Within ML-r2SCAN+rVV10, Rb2CsHS in #123 is found to have a predicted smallest direct gap of 2.66 eV.
Bi2NaTi5 in #140 was studied in ML-r²SCAN, where its density equals 6.95 g/cc.